At the ML-r²SCAN level, ScTi3In3GaPd12 (space group C2/c) shows an imaginary dielectric function ε$_2$ (interband only) at 1 eV of 37.1. At the ML-r²SCAN level, LiMn2RhPt2 (space group P4/mmm) shows an imaginary dielectric function ε$_2$ (interband only) at 1 eV of 39.1.